Estimated by a model fitted to DFT

{"compound": "HfO2", "space_group": "P2_1/c", "system": "S interstitial migration, monoclinic, charge state 0", "method": "ML-estimated r2SCAN meta-GGA", "migration barrier [eV]": 1.78}
{"compound": "SiC", "space_group": "P6_3mc", "system": "Ti interstitial migration, 4H, charge state 0", "method": "estimated HSE06 hybrid DFT", "migration barrier [eV]": 2.67}
{"compound": "Al2O3", "space_group": "C2/m", "system": "Co interstitial migration, θ-phase, charge state +2", "method": "ML-r2SCAN meta-GGA", "migration barrier [eV]": 0.47}
{"compound": "BAs", "space_group": "F-43m", "system": "C interstitial migration, zinc-blende, charge state -1", "method": "ML-predicted r2SCAN meta-GGA", "migration barrier [eV]": 1.18}
{"compound": "CdTe", "space_group": "F-43m", "system": "V(Te)-mediated F(Te) diffusion, zinc-blende, charge state -1", "method": "ML-r2SCAN meta-GGA", "migration barrier [eV]": 1.74}